At the ML-r2SCAN with HSE06's shift level, Ta0.55Zr0.37Ti0.08O2.27 glass (remark: a learned potential made the glass; this method failed a lab check) shows an estimated band gap energy by the Tauc method of 4.59 eV.